ML-r2SCAN predicts that amorphous Bi25S47Te28 (remark: a learned potential made the glass) has a zero-frequency dielectric constant of 27.

ML-r2SCAN predicts that amorphous Sn64Ge22Nb14 oxide (remark: a learned potential made the glass) has a zero-frequency dielectric constant of 14.

ML-r2SCAN gives glassy Sn0.62Sr0.38O1.62 (remark: a learned potential made the glass) a zero-frequency dielectric constant of 14.

ML-r2SCAN predicts that glassy Si0.41Al0.32As0.27 (remark: a learned potential made the glass) has a zero-frequency dielectric constant of 14.